## monoclinic Y4Zr2OsRuO16 [P21/c, no. 14]
ML-r²SCAN and HSE06 results
total infrared intensity: 30289 km/mol

## monoclinic Ti2V2NiMo2O13 [P21/c, no. 14]
ML-r²SCAN+U and HSE06 results
total infrared intensity: 32968 km/mol

## ZrAs2S6 [Fdd2]
ML-r²SCAN+rVV10 and r²SCAN results
total infrared intensity: 2787 km/mol

## orthorhombic Ba3Sn2As4 [Iba2, no. 45]
ML-r²SCAN+rVV10 and r²SCAN results
total infrared intensity: 2173 km/mol

## trigonal LaCoTeO6 [P312, no. 149]
ML-r²SCAN+U results
total infrared intensity: 6211 km/mol

## monoclinic Ga2V4S7 [C2/m, no. 12]
ML-r²SCAN+rVV10 and r²SCAN results
total infrared intensity: 2965 km/mol

## monoclinic Ti2NiAsPO10 [C2, no. 5]
ML-r²SCAN+U and HSE06 results
total infrared intensity: 17581 km/mol

## cubic Sr6SnO8 [Fm-3m, no. 225]
ML-r2SCAN results
total infrared intensity: 8494 km/mol

## orthorhombic Sr2CaPt3O6 [Fmmm, no. 69]
ML-r2SCAN results
total infrared intensity: 5673 km/mol

## tetragonal tricadmium silicate [P42/mcm, no. 132]
ML-r2SCAN results
total infrared intensity: 5776 km/mol

## rhombohedral KBe4Ta3O12 [R3, no. 146]
ML-r2SCAN results
total infrared intensity: 27082 km/mol

## triclinic MnCr7O12 [P1, no. 1]
ML-r²SCAN+U and HSE06 results
total infrared intensity: 15996 km/mol